ML estimates (not simulated directly)

[ML-r²SCANh] LuWO4Cl (P-1, triclinic): static k value = 8.0
[ML-r2SCAN] La6PuO12 (R-3, rhombohedral): static k value = 19.1
[ML-PBEsol+U] Zn3Mo2Si3O12 (Ia-3d, cubic): static k value = 12.8
[ML-r²SCAN and r²SCAN+rVV10] Ra24Sr2CaSb18 (P-31c): static k value = 18.6